Within ML-r2SCAN, BaMg3AgIn [P-6m2] is found to have a density of states at the Fermi level of 0.52 per eV per atom.
Within ML-r2SCAN, tetragonal Ti4ZnAl4 [No. 139] is found to have a density of states at the Fermi level of 0.65 per eV per atom.
Within ML-r2SCAN, trigonal Al4V3Ga3Fe3Si3N3 [No. 164] is found to have a density of states at the Fermi level of 0.33 per eV per atom.
Within ML-r2SCAN, tetragonal Y18Ti5Ni3Ge2As7 [No. 140] is found to have a density of states at the Fermi level of 0.60 per eV per atom.